formula  space group  case  method  remark  result
As$_2$Hg  P4$_1$2$_1$2, no. 92  temperature: 300 K  ML-r2SCAN  -  κ$_L$ (isotopically pure) 0.76 W/m-K
B$_7$BeOs$_3$Ti  P6$_3$mc, no. 186  -  ML-r2SCAN  -  electrical resistivity at 300 K 25.1 uOhm cm
interface of β-Ga$_{0.5}$Al$_{1.5}$O$_3$ with β-AlGaO$_3$ on a (001) β-Ga$_2$O$_3$ substrate  -  -  an ML model of a dielectric-dependent hybrid + SOC  this method failed a lab check  VBM of β-Al$_{1.5}$Ga$_{0.5}$O$_3$ relative to β-AlGaO$_3$ -0.17 eV
amorphous 84HfO$_2$–16GeO$_2$ (mol%)  -  -  ML-r²SCAN+rVV10  a learned potential made the glass  modulus of elasticity in tension 137 GPa
Mg2PN3  Cmc21  Nd on Mg's site  ML-HSE06  further charges may be stable; 4f levels left out  donor level (+1/0) above E$_v$ 4.10 eV
F-43m GaP(100) on Pmn21 AgCu2PS4(110)  -  -  ML-r²SCAN+rVV10 with HSE06 band edges  -  VBM of GaP relative to AgCu$_2$PS$_4$ 0.59 eV
FrNaO$_3$Ti  Cmcm, no. 63  -  ML-r2SCAN  -  electronic contribution to the dielectric constant 3.45
Ba$_4$Ni$_3$Pd$_9$Ru$_{16}$  C2, no. 5  -  ML-r2SCAN  -  plasma frequency 2.24 eV